Tb3Gd2Se6 [No. 12]
functional: ML-r2SCAN+rVV10
remark: 4f levels left out
estimated bandgap energy: 0.0 eV

Ba3GaSb3 [No. 64]
functional: ML-r2SCAN+rVV10
estimated bandgap energy: 0.4 eV

Ca3TaAs3O [No. 62]
functional: ML-DFT-r2SCAN
estimated bandgap energy: 1.5 eV

Y8GaSbSe4 [No. 189]
functional: ML-DFT-r2SCAN
estimated bandgap energy: 0.0 eV

NaTlCoBr4 [No. 55]
functional: ML-r2SCAN+U+rVV10
estimated bandgap energy: 2.7 eV

K8Sb3As3P3 [No. 14]
functional: ML-DFT-r2SCAN
estimated bandgap energy: 1.0 eV

Co2RhTe4 [No. 227]
functional: ML-DFT-r2SCAN
estimated bandgap energy: 0.0 eV

Sm2AsTe [P4/mmm]
functional: ML-r2SCAN+rVV10
remark: 4f levels left out
estimated bandgap energy: 0.0 eV

Zr3Zn2N [No. 227]
functional: ML-DFT-r2SCAN
estimated bandgap energy: 0.0 eV

CaAgZnIn [No. 216]
functional: ML-DFT-r2SCAN
estimated bandgap energy: 0.0 eV

RbAgPuBr6 [No. 163]
functional: ML-r2SCAN+U+rVV10
estimated bandgap energy: 0.7 eV

Fe2Co5V5 [C2/m]
functional: ML-DFT-r2SCAN
estimated bandgap energy: 0.0 eV